# Output of a DFT surrogate for materials that may not exist (not simulated directly)

Q: What does ML-r2SCAN+rVV10 give for glassy GeCTeS (atomic ratio Ge:C:Te:S = 11:11:29:49) (remark: a learned potential made the glass)?
A: The energy of formation from the elements is -0.11 eV/atom.

Task: estimate the ML-r²SCAN result for glassy MoSiB (atomic ratio Mo:Si:B = 21:60:19) (remark: a learned potential made the glass).
Answer: energy of formation from the elements 0.16 eV/atom

Q: What does ML-r2SCAN+rVV10 give for glassy Hf–Mg–O–N (30.8 at.% Hf, 4.6 at.% Mg, 61.4 at.% O and 3.2 at.% N) (remark: a learned potential made the glass)?
A: The energy of formation from the elements is -3.55 eV/atom.

Task: estimate the ML-r2SCAN+rVV10 result for glassy SiCN:H (21 at.% Si, 19 at.% C, 25 at.% N and 35 at.% H, 2.621 g/cc) (remark: a learned potential made the glass).
Answer: energy of formation from the elements -0.42 eV/atom

Q: What does ML-r2SCAN+rVV10 give for glassy Zr–Y–Hf–O–N (19.9 at.% Zr, 12.6 at.% Y, 5.7 at.% Hf, 44.4 at.% O and 17.3 at.% N) (remark: a learned potential made the glass)?
A: The energy of formation from the elements is -3.14 eV/atom.

Task: estimate the ML-r2SCAN+rVV10 result for glassy GeAsTe (atomic ratio Ge:As:Te = 15:33:52) (remark: a learned potential made the glass).
Answer: energy of formation from the elements 0.09 eV/atom

Task: estimate the ML-r2SCAN+rVV10 result for amorphous As18Bi6Se41Te35 (remark: a learned potential made the glass).
Answer: energy of formation from the elements 0.01 eV/atom

Task: estimate the ML-r²SCAN result for melt-quenched amorphous NiCoNbTa (atomic ratio Ni:Co:Nb:Ta = 45:22:19:14) (remark: a learned potential made the glass).
Answer: energy of formation from the elements -0.06 eV/atom